ML-r2SCAN+rVV10 gives TaNbAg<sub>6</sub>Te<sub>7</sub>S (R3, rhombohedral) (remark: without LO-TO splitting) a highest zone-center phonon frequency of 339 cm⁻¹.
an ML model of a dielectric-dependent hybrid + spin-orbit coupling predicts that the β-Al<sub>0.75</sub>In<sub>0.5</sub>Ga<sub>0.75</sub>O<sub>3</sub>/β-(Al<sub>x</sub>Ga<sub>1−x</sub>)<sub>2</sub>O<sub>3</sub> (x = 0.125) interface, coherently strained to (−201)-oriented β-AlIn<sub>0.25</sub>Ga<sub>0.75</sub>O<sub>3</sub> (remark: this method failed a lab check) has an electron barrier from the first layer into the second of -0.02 eV.